Estimated by a model fitted to DFT

| crystal | functional | remark | work of separation (WoS) [J m-2] |
|---|---|---|---|
| Pd5B2 (100) on Ba3P2O8 (0001) | surrogate r2SCAN+rVV10 | this method failed a lab check: work of separation | 1.1 |
| BaAg2 (011) on CaTi2O4 (021) | surrogate r2SCAN+rVV10 | - | 1.8 |
| CoPt (101) on triclinic HfZrO4 (101) [baddeleyite (-101)] | surrogate r2SCAN+rVV10 | this method failed a lab check: work of separation | 1.2 |
| P63/mmc Ti2InN(0001) on Pnma PtSi(100) | surrogate r2SCAN+rVV10 | - | 4.5 |
| PtSi (101) on Ba2HfS4 (110) | surrogate r2SCAN+rVV10 | this method failed a lab check: work of separation | 1.2 |
| PdSb2 (110) on Si (111) | surrogate r2SCAN+rVV10 | this method failed a lab check: work of separation | 2.1 |
| Fm-3m YB12(111) on F-43m CdTe(111)B | surrogate r2SCAN+rVV10 | this method failed a lab check: work of separation | 0.8 |
| I4/mcm Ta2Si(101) on P63/mmc Sr(10-11) | surrogate r2SCAN+rVV10 | - | 1.9 |
| P63/mmc Nb2AlC(0001) on Pm-3m YbHg(100) | surrogate r2SCAN+rVV10 | - | 3.1 |
| cubic La (111) on Ni3Sn4 (001) | surrogate r2SCAN+rVV10 | - | 2.4 |
| Pd2B (101) on LaFeO3 (100) | surrogate r2SCAN+rVV10 | this method failed a lab check: work of separation | 1.1 |
| Fm-3m YSe(100) on Fm-3m LiBr(100) | surrogate r2SCAN+rVV10 | this method failed a lab check: work of separation | 0.4 |
| Au (100) on KLaO2 (10-14) | surrogate r2SCAN+rVV10 | this method failed a lab check: work of separation | 0.8 |
| MgBe2N2 (0001) on PbTi3O7 (001) | surrogate r2SCAN+rVV10 | - | 1.1 |
| LaCuO3 (01-12) on ZnGeP2 (100) | surrogate r2SCAN+rVV10 | this method failed a lab check: work of separation | 3 |
| V3S (100) on cubic GeTe (100) | surrogate r2SCAN+rVV10 | this method failed a lab check: work of separation | 2.2 |